Rough figures, taken from calculations and perturbed at random

When Si$_{Hf}$-Nb$_{Hf}$ in monoclinic hafnium dioxide (P2$_{1}$/c) is calculated with approximate DFT-HSE06, the binding energy E$_{b}$ (Nb$_{Hf}$[+] + Si$_{Hf}$[0] -> (Nb$_{Hf}$-Si$_{Hf}$)[+], positive if bound) is 0.66 eV.
When Fe on Ga's site next to In on Ga's site in wurtzite GaN (P63mc) is calculated with approximate DFT-HSE06, the binding energy E$_{b}$ (n-type limit, E$_{F}$ = E$_{c}$, positive if bound) is 0.13 eV.